Estimates, from a fitted model

# ML-estimated Debye temperature [kelvin]; ML-estimated shear modulus [GPa]; ML-estimated bulk modulus B [GPa]
LaFeAsN$_{0.255}$O$_{0.595}$ = 300 45.4 90
Li$_{3}$VMo$_{3}$H$_{4}$O$_{15}$ = 353 18.9 38
Gd2MnNi6 (Fm-3m) = 299 54 130
GaAsSe$_{4}$ = 184 13.0 22
LiNiSb = 320 35.8 80
intermetallic MnIrBi$_{3}$ (Cmmm) = 109 13.8 48
Ni$_{4}$Sb$_{5.39}$Sn$_{6.61}$ = 253 41.1 90
intermetallic Y$_{6}$Co$_{2.33}$Al$_{0.67}$ = 233 21.5 56